Estimates for ideal, clean interfaces

R-3m CaCN2(01-12) covered by R-3m Bi3Se4(0001) | ML-r²SCAN+rVV10 (remark: this method failed a lab check: work of separation) | work of separation 0.29 J/m²
C2/c SrGa4O7(100) covered by P212121 BaGeO3(001) | ML-r²SCAN+rVV10 | work of separation 1.48 J/m²
Immm LiC(011) covered by Fd-3m C(110) | ML-r²SCAN+rVV10 | work of separation 0.53 J/m²
P42/n Nb3Si(110) covered by Pm-3m LiTl(110) | ML-r²SCAN+rVV10 | work of separation 2.29 J/m²
Imm2 SrSi6N8(010) covered by Fm-3m K2Pt(111) | ML-r²SCAN+rVV10 | work of separation 0.62 J/m²
Imma BaAg2(011) on Pm-3m NdZn(110) | ML-r²SCAN+rVV10 | work of separation 1.36 J/m²
Fm-3m Cu(110) covered by Pm-3m TbHg(100) | ML-r²SCAN+rVV10 | work of separation 3.13 J/m²
R-3m NaInSe2(10-11) covered by Pnma YCuS2(001) | ML-r²SCAN+rVV10 | work of separation 0.48 J/m²
Fm-3m Pd(111) on P21/m HfS3(001) | ML-r²SCAN+rVV10 (remark: this method failed a lab check: work of separation) | work of separation 1.28 J/m²
P6/mmm ThNi2(10-11) on P4/mmm BaNb7O9(001) | ML-r²SCAN+rVV10 | work of separation 1.67 J/m²
Pm-3m HoTl(111) on I4/mmm TiAl3(001) | ML-r²SCAN+rVV10 | work of separation 2.33 J/m²
P-3m1 BaMg2Sb2(0001) covered by P63/mmc Er(0001) | ML-r²SCAN+rVV10 (remark: this method failed a lab check: work of separation) | work of separation 1.53 J/m²
P63/mmc Zn(0001) covered by Fm-3m LuS(100) | ML-r²SCAN+rVV10 | work of separation 1.31 J/m²
P-3m1 MgO2H2(0001) covered by Fm-3m PtSn2(111) | ML-r²SCAN+rVV10 (remark: this method failed a lab check: work of separation) | work of separation 0.25 J/m²
P4/mmm Sr2Nb5O9(001) covered by Pm-3m YB6(110) | ML-r²SCAN+rVV10 | work of separation 1.67 J/m²
I4/mcm AgAuF4(100) covered by R32 Ni3S2(10-11) | ML-r²SCAN+rVV10 (remark: this method failed a lab check: work of separation) | work of separation 0.73 J/m²
P-3m1 MgBr2(0001) covered by R-3m RbLuSe2(10-14) | ML-r²SCAN+rVV10 | work of separation 0.21 J/m²
Pnma HfSi(110) on F-43m CuCl(110) | ML-r²SCAN+rVV10 (remark: this method failed a lab check: work of separation) | work of separation 1.92 J/m²
Fm-3m Cu(110) covered by Pm-3m LaPd3(100) | ML-r²SCAN+rVV10 | work of separation 3.46 J/m²
Pnma PrScO3(100) covered by Cmc21 BaMgF4(010) | ML-r²SCAN+rVV10 | work of separation 0.98 J/m²
P-3m1 Ta2C(0001) covered by Fm-3m Co2MnSi(110) | ML-r²SCAN+rVV10 | work of separation 4.93 J/m²
In(101)/NaTaO3(010) interface | ML-r²SCAN+rVV10 (remark: this method failed a lab check: a work of adhesion's change between two substrates) | work of separation 0.51 J/m²
Fm-3m Pd(111) covered by P63/mcm Zr5Si3(0001) | ML-r²SCAN+rVV10 | work of separation 4.57 J/m²
Fd-3m Si(110) covered by I4/mmm Rb2HgO2(110) | ML-r²SCAN+rVV10 | work of separation 1.77 J/m²